ML estimates for materials that may not exist (not simulated directly):

Calculations on a neutral vacant O site (VO) in Cu23O12 (No. 16) (O-rich) with ML-r²SCAN yield a defect formation energy of 1.84 eV. With ML-r²SCAN, we obtain for Re2GaGe2Si (P4mm) a ΔEf of -0.06 eV atom⁻¹. Calculations on Pn-3m SiC2N4(111) covered by P63/mmc Os(0001) with ML-r²SCAN+rVV10 with HSE06 band edges (remark: this method failed a lab check) yield an electron injection barrier of 2.90 eV. Calculations on AgBr4Ga (No. 14) with ML-r²SCAN+rVV10 (remark: without LO-TO splitting) yield a highest-frequency Γ mode without LO–TO splitting of 275 cm-1. Calculations on HfLi3C2Se2 (P3m1) with ML-r²SCAN yield a modulus of rigidity (G) of 49 GPa. With ML-r²SCAN, we obtain for Be3Ir on an a-SiO2 substrate (remark: a learned potential made the glass) an unrelaxed work of separation of 2.39 J/m^2. With ML-r²SCAN, we obtain for Be3Pt on an a-Al2O3 substrate (remark: a learned potential made the glass; this method failed a lab check) a Φm,eff of 3.94 eV. Calculations on Li2MgSe2 (P3m1) with ML-r²SCAN and r²SCAN+rVV10 yield a static k value of 9.3. Calculations on amorphous SiO2/HfO2 with a mixed-oxide dipole layer (75% Sm, 25% Zr) with ML-r²SCAN (remark: a learned potential made the glass; this method failed a lab check; the HfO2 is largely crystalline) yield a threshold voltage shift of -0.396 V. Calculations on O vacancy in CaAlAsO5 (C2/c) with ML-r²SCAN with HSE06 band edges (remark: further charges may be stable) yield a (-1/0) charge transition level above the VBM of 4.51 eV. Calculations on amorphous Ga0.29Si0.14Se0.57 with ML-HSE06 (remark: a learned potential made the glass) yield a predicted Eg excluding tail states of 2.60 eV. With ML-r²SCAN, we obtain for amorphous Zr74N26 (remark: a learned potential made the glass) a ΔEf of -0.81 eV atom⁻¹. Calculations on Na2CdSiS4 (I-4) with ML-r²SCAN+rVV10 yield a ΔEf of -1.09 eV atom⁻¹. With ML-r²SCAN, we obtain for N3ThV (No. 198) a predicted band-gap energy of 1.85 eV. With ML-r²SCAN+rVV10, we obtain for amorphous silicon magnesium oxynitride (Mg/(Si+Mg) = 0.16, N/(N+O) = 0.28) (remark: a learned potential made the glass) a density of 2.64 g/cm3. Calculations on C3Ca2Sc(010) (No. 62) with ML-r²SCAN yield a vacuum work function of 2.78 eV.